crystal & symmetry & functional & remark & result \\
\hline
BaNi$_{4}$O$_{8}$ & R-3m, no. 166 & ML-DFT-r2SCAN & - & estimated band gap 0.17 eV \\
Pm-3m RuAl(110) on I41/a SrAu2O4(110), fit 2 & - & ML-r2SCAN+rVV10 & this method failed a lab check & work of separation 3.53 J/m² \\
Ta$_{2}$Sb & Cmmm, no. 65 & ML-DFT-r2SCAN & - & phonon-limited resistivity at 300 K 50 μΩ cm \\
trigonal V$_{6}$C$_{5}$(0001) on top of rhombohedral MgTiO$_{3}$(0001) & - & ML-r2SCAN+rVV10 with HSE06 band edges & this method failed a lab check & electron barrier 1.66 eV \\